Estimates, from a fitted model

Columns: ML-estimated thermal conductivity λ [W/(cm K)]; ML-estimated Debye temperature [K]; ML-estimated bulk modulus B [GPa]
Li4.37Ga0.89Sn0.216Si0.024Se4 0.0188 267 33.4
HfSi0.082C0.738 0.213 450 207
SrAg2GeSe4 0.0051 176 40.6
EuPr2Se4 0.0107 222 64
CaZn2Sn2 (P-3m1) 0.271 242 53
RbGaO2 0.0424 342 74
BaAg4As2 (R-3m, rhombohedral) 0.055 189 56
Ca0.78Sr0.22F2 0.0423 465 79